Estimates, from a fitted model

For each compound: ML-estimated refractive index; ML-estimated thermal conductivity [W/(cm K)]
RbHgCl3(H2O)2: 1.63 0.0060
CsGaIrS4: 2.38 0.0166
Mg3Sb1.94Te0.06: 3.51 0.0151
GeSe2O8 [Pnma, #62]: 1.74 0.0469
NH4HgCl0.12Br2.88: 1.90 0.0060
Ba3Rh2Cl3F9: 1.68 0.0120
Zr5Mn2F24: 1.48 0.0181
Zn0.97Mg0.014Fe0.006Ni0.004Ca0.006CO3: 1.79 0.0343
Mg0.09Zn0.91Se: 2.43 0.056
Na2YHfH9O9: 1.62 0.0150
CeCdTeAs: 3.54 0.0162
BaGeS2 [P2_1/c, #14]: 2.47 0.0131
(NH4)2GeCl6: 1.64 0.0116
RbTi2SbO6: 2.20 0.0163
Al0.06Ga0.94AgO2: 2.26 0.0477
BiH10Br4.96N2Cl0.04O: 1.91 0.0068
CsCrH4F3: 1.50 0.0114
BHSi3O8: 1.56 0.0314
K2Al3SbS8: 2.10 0.0106
Li2TeCl6 [Fm-3m]: 1.95 0.0073
BeGaSiO4(OH): 1.70 0.061
K3Zn2PSe3O15: 1.61 0.0115
Dy3LiO5: 1.97 0.0241
LiSmRe3O8: 2.56 0.0297